Approximate values from a learned model for real and hypothetical materials.

[ML-r2SCAN meta-GGA] cubic ScMgNiZn intermetallic [F-43m]: modulus of rigidity (G) = 41.9 GPa
[ML-r2SCAN meta-GGA] Ba3Hf [P4/mmm]: plasma frequency ω_p = 2.05 eV
[ML-revTPSS] MoRuRhPt [Pm]: formation energy = -0.20 eV per atom
[ML-r2SCAN meta-GGA] Fe63Nb17Ni13Hf7 amorphous alloy (remark: a learned potential made the glass): formation energy = 0.08 eV per atom
[ML-r2SCAN meta-GGA] cubic iridium tin germanide (Ir3Sn3Ge4) [Im-3m]: modulus of rigidity (G) = 84 GPa
[ML-r2SCAN meta-GGA] YIr2–GaP (100) interface: interfacial energy γ = 0.31 J m-2
[ML-r²SCAN+rVV10 with HSE06 band edges] Ca3SnO (110) with a BaMg2Bi2 (10-11) overlayer: valence band offset (BaMg2Bi2 relative to Ca3SnO) = -0.79 eV
[ML-HSE06 hybrid DFT] a-Si23Se77 (remark: a learned potential made the glass): predicted E_g excluding tail states = 2.68 eV
[ML-r²SCAN+rVV10] amorphous Ca47Hf33In20 oxide (remark: a learned potential made the glass): elastic modulus = 99 GPa
[ML-r2SCAN meta-GGA] cubic Mg3Zr intermetallic [Pm-3m]: predicted energy gap = 0.00 eV
[ML-HSE06 hybrid DFT] monoclinic aluminum hafnium telluride (Al2HfTe3) [C2/m], (20-1) face, from the bulk band edges: ionization potential = 4.68 eV
[ML-HSE06 hybrid DFT] orthorhombic calcium cadmium arsenide (Ca2CdAs2) [Cmc21]: optical permittivity ε_opt = 8.9
[ML-r2SCAN meta-GGA] orthorhombic V12NiAl3 intermetallic [Pmmm]: incompressibility = 169 GPa
[ML-r²SCAN+rVV10] orthorhombic barium lutetium selenide (BaLu2Se4) [Pnma], (210) face: surface energy = 0.77 J m-2
[ML-r²SCAN+rVV10] amorphous Si58Hf9Cl21N12 at 2.152 g/cm³ (remark: a learned potential made the glass): elastic modulus = 83 GPa
[ML-r2SCAN meta-GGA] orthorhombic MnSiSe3(001) [Pnma]: electron work function = 5.09 eV
[ML-r²SCAN+rVV10] orthorhombic CaY3P3Se10 [Amm2]: electron effective mass m* = 0.57 m_e
[ML-rev-vdW-DF2] rhombohedral BaIn2Ge2As2 [R-3m]: predicted energy gap = 0.00 eV
[ML-DD-RSH-CAM] AgMgGaTe3 [Cc], Mg vacancy (remark: further charges may be stable): E(1+/0) - E_VBM = 0.05 eV
[ML-G0W0 with spin-orbit coupling] rhombohedral KSc3Fe2TeSe6O [R3m]: predicted energy gap = 0.83 eV
[ML-r2SCAN meta-GGA] amorphous 38.2Nb2O5·24.4P2O5·37.4TiO2 (remark: a learned potential made the glass): low-frequency dielectric constant = 16.8
[ML-r2SCAN meta-GGA] TcSi3 on amorphous HfO2 (remark: a learned potential made the glass): unrelaxed W_ad = 1.76 J m-2
[ML-r2SCAN meta-GGA] P2Pd2Sb [C2/c]: modulus of rigidity (G) = 33.8 GPa
[ML-r2SCAN meta-GGA] Y4FeGe8 [Pmm2]: formation energy = -0.60 eV per atom
[ML-r2SCAN meta-GGA] U2Mo3Ba [P63/mmc], Mo and Ba on each other's sites, charge: 0: formation energy of a pair of neighbouring anti-site defects = 3.87 eV
[ML-r²SCAN+rVV10] FeNi3 (100)/YCu5 (0001) interface, coincidence cell 3 (remark: this method failed a lab check): ideal work of separation (W_sep) = 4.03 J m-2
[ML-r2SCAN meta-GGA] amorphous 52.7In2O3·33.6GeO2·13.7ZnO (remark: a learned potential made the glass): low-frequency dielectric constant = 14.4
[ML-r2SCAN meta-GGA] a-Al0.61Te0.39O1.171N0.35 (remark: a learned potential made the glass): formation energy = -2.04 eV per atom
[ML-r2SCAN meta-GGA] triclinic Y3Nb3Ga9Co4Mo2 [P1]: predicted energy gap = 0.00 eV
[ML-HSE06 hybrid DFT] triclinic C6H12ZnO14P2 [P-1]: predicted energy gap = 4.71 eV
[an ML model of a learned potential] amorphous Si57Al25Y18 oxide: dens. = 2.88 g/cm^3
[ML-r2SCAN meta-GGA] monoclinic Cs2Ta2O3F6 [Cc]: electron effective mass m* = 3.3 m_e